- a-WSbTe (atomic ratio W:Sb:Te = 4:29:67): ML-r2SCAN with HSE06's shift (remark: a learned potential made the glass; this method failed a lab check) estimated E_g (Tauc) 0.62 eV